Properties predicted by machine learning for possibly hypothetical materials (not first-principles results):

Crystal	Space group	Functional	ρλ along the worst axis [×10⁻¹⁶ Ω m²]
Ni2CuHf2	C2/c	ML-DFT-r2SCAN	19.8
Sr3LaCu12Ag8	P6/mmm	ML-DFT-r2SCAN	20.1
Ti25Se16	C2/m	ML-DFT-r2SCAN	77
CaAg9In2	R-3m	ML-DFT-r2SCAN	16.3
monoclinic CaAgGa2Al	Pm	ML-DFT-r2SCAN	18.9
rhombohedral Gd2Co17N3	R-3m	ML-DFT-r2SCAN	27.6
orthorhombic Sc6IrBi2	Immm	ML-DFT-r2SCAN	66
tetragonal Co2ZnGa	P4/mmm	ML-DFT-r2SCAN	18.0